To the reader: each result here is what a machine-learned model estimates the named functional would give, not a calculation or measurement. Some random noise has been added.

Using ML-HSE06, we find that the defect binding energy (pair and separate parts all uncharged, positive means bound) for the B_i defect and an interstitial Sc atom in adjacent positions in the bixbyite Sc2O3 lattice is -0.85 eV.
At the ML-HSE06 level, the complex binding energy (sum of the two neutral formation energies minus that of the neutral pair) for an extra Cr atom between lattice sites paired with C at an interstitial site at nearest-neighbour distance in SiGe is about 1.5 eV.
Result for the Ni3Si (Cu3Au type)/SiGe(001) interface with one Sc atom in an interstitial position (remark: an idealized interface), ML-r2SCAN level, segregation energy per dopant atom: about -3.1 eV.
For the defect binding energy (pair and separate parts all uncharged, positive means bound) for the nearest-neighbour pair of one Be atom in place of a host Si atom and the Pd_Si substitutional defect in silicon, the ML-HSE06 value is about 1.1 eV.
Here the defect-defect binding energy for substitutional Cd on the Ge site and the V_Si defect side by side in SiGe, ordered as zinc blende (the real alloy is random) (remark: all defects neutral) is given by ML-HSE06 as 1.9 eV.
With exchange and correlation described by ML-HSE06, the neutral-pair binding energy (positive when the pair is more stable than its separate neutral parts) for the Ca-on-Ge substitution and one La atom in place of a host Ge atom in adjacent positions in the SiGe lattice is about 1.37 eV.
Here the pair stabilization energy (energy saved by combining two neutral defects into a neutral complex) for the nearest-neighbour pair of one Pt atom in an interstitial position and the Ni interstitial in bixbyite In2O3 is given by ML-HSE06 as 1.46 eV.
Applied to the Sn-on-Si substitution at the plane of contact between PdGe and Si(001) (remark: an idealized interface), ML-r2SCAN gives the interface segregation energy (referenced to the dopant inside the semiconductor, negative if the best interface site attracts it) as -0.3 eV.
Applied to one Pd atom in an interstitial position at the interface of Si(111) with an overlayer of Ni3Ge (Cu3Au type) (remark: an idealized interface), ML-r2SCAN gives the energy of segregation (dopant at the optimal interface site minus dopant in the semiconductor) as -1.27 eV.
We report the ML-HSE06 defect-pair binding energy (all species neutral, positive for attraction) for Ru at an interstitial site immediately neighbouring the H interstitial in GaSb as 2.0 eV.
The ML-r2SCAN interface segregation energy for P occupying one Ge site at the Be/Ge(111) interface (remark: an idealized interface) is -1.2 eV.
